Task: estimate the ML-r2SCAN and r2SCAN+rVV10 result for tetragonal MgBe3Te4 (space group No. 115).
Answer: high-frequency dielectric constant ε∞ 6.39

Task: estimate the ML-r²SCAN result for monoclinic Na2Cu2MgCaTe4 (space group No. 6).
Answer: r2SCAN high-frequency relative permittivity 6.57

Q: What does ML-r²SCAN give for cubic RbLaSe2 (space group No. 227)?
A: The r2SCAN high-frequency relative permittivity is 4.88.

Task: estimate the ML-r²SCAN result for monoclinic Na3Zn2SbO6 (space group No. 12).
Answer: high-frequency dielectric constant ε∞ 3.36

Q: What does ML-HSE give for tetragonal Ag2CdGeS4 (space group No. 82)?
A: The high-frequency dielectric constant ε∞ is 5.80.

Task: estimate the ML-PBEsol+U result for MnTi2O5 (space group Cmcm).
Answer: high-frequency dielectric constant ε∞ 5.80

Task: estimate the ML-r2SCAN and HSE06 result for hexagonal PrNb2InCuO9 (space group No. 185).
Answer: high-frequency dielectric constant ε∞ 4.54

Task: estimate the ML-r2SCAN0 result for triclinic Ba4Ga3O9 (space group No. 1).
Answer: high-frequency dielectric constant ε∞ 3.12

Task: estimate the ML-r2SCAN+U and HSE06 result for monoclinic Ba4FeCoMo2O12 (space group No. 12).
Answer: high-frequency dielectric constant ε∞ 5.50

Q: What does ML-r2SCAN and HSE06 give for MgTl3BiIrF12 (space group C2/c)?
A: The high-frequency dielectric constant ε∞ is 3.00.

Q: What does ML-HSE give for triclinic LaBi7Sn6O24 (space group No. 1)?
A: The high-frequency dielectric constant ε∞ is 4.92.

Task: estimate the ML-r2SCAN+U and HSE06 result for rhombohedral RhBO3 (space group No. 167).
Answer: high-frequency dielectric constant ε∞ 5.41

Q: What does ML-r2SCAN and r2SCAN+rVV10 give for monoclinic CsBa4Na2Tl2F13 (space group No. 12)?
A: The high-frequency dielectric constant ε∞ is 2.53.

Q: What does ML-HSE give for Na2UMo2O10 (space group P-1)?
A: The high-frequency dielectric constant ε∞ is 3.15.

Q: What does ML-HSE give for trigonal LiCuCoF6 (space group No. 163)?
A: The high-frequency dielectric constant ε∞ is 2.55.

Q: What does ML-r2SCAN and r2SCAN+rVV10 give for monoclinic SbAs3S6 (space group No. 11)?
A: The high-frequency dielectric constant ε∞ is 11.7.

Q: What does ML-r2SCAN and r2SCAN+rVV10 give for orthorhombic Ba4TeS3 (space group No. 65)?
A: The high-frequency dielectric constant ε∞ is 4.71.

Task: estimate the ML-HSE result for cubic rubidium hexafluoroscandate (space group No. 225).
Answer: high-frequency dielectric constant ε∞ 1.94

Task: estimate the ML-r²SCAN result for Ba4PdO6 (space group P-31m).
Answer: r2SCAN high-frequency relative permittivity 4.90

Task: estimate the ML-r²SCAN result for monoclinic MgHg2Cd2Te5 (space group No. 8).
Answer: r2SCAN high-frequency relative permittivity 8.6

Q: What does ML-r²SCAN give for AlSb(BeO3)2 (space group R-3)?
A: The high-frequency dielectric constant ε∞ is 3.44.

Q: What does ML-r²SCAN give for monoclinic K2SbBr5 (space group No. 5)?
A: The r2SCAN high-frequency relative permittivity is 3.66.

Task: estimate the ML-r²SCAN result for Rb2USe3S (space group Immm).
Answer: r2SCAN high-frequency relative permittivity 7.98

Task: estimate the ML-HSE result for orthorhombic Ba4PbTaO8 (space group No. 65).
Answer: high-frequency dielectric constant ε∞ 4.35